Neither calculated nor measured, every value below is a machine-learned model's estimate of what the named method would find. Some random noise has been added.

The ML-estimated r²SCAN work of separation after relaxation for the NiAl(110)/Sc-terminated ScB<sub>2</sub>(11-21) (aluminium diboride type) stack with 3.6 atoms/nm² of Zr between the layers (remark: not checked against measurements) is 2.6 J m⁻².
In the ML-estimated HSE description of Ge containing an extra Co atom between lattice sites attached to a vacant site bordered by two Te in substitutional positions, the interstitial detachment energy (cost of moving the added interstitial far from the cluster, all species neutral) is 2.3 eV.
The binding energy (positive if they attract) (between neutral defects) that ML-estimated HSE assigns to a nearest-neighbor Ag_i–Ta_i pair in alpha-Al2O3 is about 0.5 eV.
Q: What is the ML-estimated r2SCAN+rVV10 work of separation for Y(0001) bonded to TaN(10-11) (ε-TaN structure) with a sheet density of 2.9e14 B atoms per cm² in between (remark: this method has passed no lab check, and failed one on pairs that react)? A: about 3.51 J m⁻².
Estimated relaxed separation energy per unit area for the Ni(001)/ZrO<sub>2</sub>(-111) (baddeleyite structure) stack with 9.0 atoms/nm² of Al between the layers (remark: not checked against measurements) (ML-estimated r²SCAN): 1.27 J m⁻².
When a cobalt interstitial adjacent to a chlorine interstitial in elemental silicon is treated with ML-estimated HSE, the complex binding energy (neutral pair from neutral constituents, energy cost of separating the pair) is 0.63 eV.
For substitutional C sitting between the PtGe<sub>2</sub> (CaCl2 type) film and the Si(110) surface (remark: an idealized interface), the dopant segregation energy (positive if the dopant prefers the semiconductor interior to every interface site) at the ML-estimated r²SCAN level of theory is about -0.8 eV.
Density functional theory with ML-estimated r²SCAN puts the interface segregation energy for an interstitial W atom at the Rh<sub>2</sub>Ge/Si(001) interface (remark: an idealized interface) at -2.8 eV.
When an extra B atom between lattice sites added to a vacancy with three Be on neighbouring lattice sites in diamond cubic Si (remark: all defects neutral) is treated with ML-estimated HSE, the binding energy of the added interstitial is 3.24 eV.
